Estimates, from a fitted model

# ML-estimated compression modulus [GPa]; ML-estimated melting point [kelvins]; ML-estimated formation enthalpy [eV per atom]; ML-estimated thermal conductivity λ [W m⁻¹ K⁻¹]
PdW2O6 130, 1455, -1.86, 4.26
Ce3Ge6Fe20 120, 1499, -0.23, 8.1
La0.92Tb0.08Cu0.4Te2 53, 1527, -1.37, 0.82
Co(BrO3)3 25, 536, -0.18, 2.09
Nb2SF14 11, 340, -2.69, 0.90
CaPIO2 34, 1116, -2.28, 2.21
LiEuFe4As4 60, 1340, -0.51, 2.32
Pd0.8Ni0.2Sn4 73, 710, -0.25, 22.1
FeHf2C 170, 2208, -0.59, 16.1
Te15Bi17 39, 834, -0.17, 0.98
TmBr2 22, 1130, -1.90, 1.67
Tb6Yb5Ga2 [Pbam] 34, 1073, -0.26, 1.03
Ta0.37W0.63C [Cmcm, No. 63] 380, 3025, -0.34, 37.4
Sm0.95Gd0.05 37, 1289, -0.04, 6.4
Mn2Eu 51, 1173, -0.05, 2.84
NiSr2Si2O7 110, 1960, -3.01, 2.69